Machine-learning estimates (not simulated directly)

formula; symmetry; method; remark; predicted band gap [eV]
RbKAgSeBr; P-1; ML-r²SCAN+rVV10; -; 1.3
CoAl3O6; P-3m1, #164; ML-DFT-r2SCAN; -; 1.9
Ba4Al2Te5; R-3m, #166; ML-DFT-r2SCAN; -; 0.6
ErTi2Pt9; P-6m2, #187; ML-DFT-r2SCAN; 4f levels left out; 0.0